# Neural-network predictions for materials that may not exist

- orthorhombic Tl3(BF4)F2 (Cmc21): ML-r²SCAN shifted to the HSE06 gap ideal solar conversion efficiency of a 0.5 micron thick PV cell without phonon-assisted absorption 0.0 %